compound, space group, case, method, surface energy σ [J/m2]
Hf4MgC3, P63/mmc, (0001) surface, ML-DFT (r2SCAN), 1.5
orthorhombic Cu2 O6 Ra1 Sr3, #25, (001)-oriented surface, ML-DFT (r2SCAN), 0.6